Estimates from a network trained on simulations for materials that may not exist (not calculations):

Q: What does ML-DFT-r2SCAN give for CaAsAu (P2_12_12, no. 18)?
A: The second-order elastic constant C13 is 39 GPa.

Q: What does ML-DFT-r2SCAN give for Cr3CoSn4 (P2/m, no. 10)?
A: The second-order elastic constant C13 is 40 GPa.